Provenance: each value below was estimated by a machine-learned model emulating the named method, and none was calculated or measured. Some random noise has been added.

Estimated trapping energy (energy released when the neutral cluster binds one more neutral interstitial) for scandium at an interstitial site attached to a dopant-vacancy complex of composition Se3V in elemental silicon (Si) (estimated HSE): 1.5 eV.
If you need the pairing energy for neutral pair from neutral constituents (> 0 is attractive) for vanadium incorporated on the boron sublattice next to strontium incorporated on the boron sublattice in B1 N1 (F4̄3m, No. 216), estimated HSE gives 4.38 eV.
Method: estimated r²SCAN; property: segregation energy (final minus initial energy as the dopant leaves the semiconductor interior for the best interface site); structure: the tin-on-Si substitution at the interface of Rh₂Si on SiGe (001) (remark: an idealized interface); value: about -0.1 eV.
Evaluating the relaxed work of separation (impurity left on the energetically preferred surface) for the Os (0001)-on-TiO₂ (100) (rutile structure) interface carrying an amount of manganese equivalent to 1/2 ML (remark: this method failed a lab check: a work of adhesion's change between two substrates) with estimated r²SCAN+rVV10 gives 2.2 J/m².
The estimated r²SCAN solute segregation energy (energy with the dopant at its preferred interface site less that with it in the semiconductor) for the Ir₂Si/Si (111) heterointerface hosting an interstitial ruthenium atom (remark: an idealized interface) is -2.1 eV.
Entry for an oxygen substitutional on phosphorus neighboring platinum at an interstitial site (O_P–Pt_i) in 3C-GaP: estimated HSE binding energy (neutral defects, isolated defects minus complex) = 1.4 eV.
With estimated HSE, the binding energy for neutral defects (positive means attraction) for B on Zn's site next to interstitial Nb in InGaZnO4 (P2/m, an ordered alloy) is 1.0 eV.
The estimated HSE number for the Eb for neutral pair from neutral constituents (energy cost of separating the pair) of the lithium-sodium pair (Li_{Ge}–Naᵢ) in α-quartz germanium dioxide (No. 152) is 4.9 eV.
Applied to a monovacancy with one Mg substituted in its first shell in α-Ge after capturing one molybdenum atom in an interstitial position, estimated HSE gives the capture energy (drop in energy on adding one neutral interstitial to the neutral cluster) as 2.13 eV.
Here the pairing energy (neutral pair from neutral constituents, positive if bound) for Ni on Cd's site next to interstitial Zr in zinc-blende CdTe (F-43m) is given by estimated HSE as 1.9 eV.
The predicted binding energy of the complex (neutral pair from neutral constituents, energy cost of separating the pair) for a defect pair of a Sn atom occupying a Si lattice site and a Nb interstitial defect in hafnium silicate (HfSiO4) (I41/amd), using estimated HSE, is 0.98 eV.
[estimated HSE] The binding energy (neutral pair from neutral constituents, positive if bound) for Re on Ge's site next to interstitial vanadium in zinc-blende SiGe (F-43m, an ordered alloy) is about 2.3 eV.
We consider a vacancy of Ge next to interstitial Cr in zinc-blende SiGe (F-43m, an ordered alloy), for which the estimated HSE binding energy Eb (neutral pair from neutral constituents, > 0 is attractive) is 2.96 eV.
Applied to an interstitial sulfur atom added to the vacancy-dopant cluster TeV in elemental silicon (Si), estimated HSE gives the sequential binding energy (energy with which the preformed neutral cluster holds one further neutral interstitial) as about 4.5 eV.
Estimated HSE interstitial trapping energy for the defect in diamond-cubic Ge made by adding an extra chromium atom between lattice sites to the vacancy-dopant cluster NV (remark: all defects neutral): 4.2 eV.
According to estimated HSE, the full dissociation energy (cost of separating the cluster into a vacancy and individual dopants, all neutral) for a dopant-vacancy complex of composition BiSe3V in α-Ge equals 7.96 eV.
Estimated r²SCAN work of separation (relaxed, with the impurity staying on whichever surface gives the lower energy) for Y (0001) on YF₃ (010) (β-YF3 structure) with boron impurities at 4.5e14 cm⁻² where the two meet (remark: not checked against measurements): about 0.78 J/m².
Estimated r²SCAN | interstitial iron located at the Si (001)/LaSn₃ boundary (remark: an idealized interface) | solute segregation energy (energy with the dopant at its preferred interface site less that with it in the semiconductor) | -1.8 eV
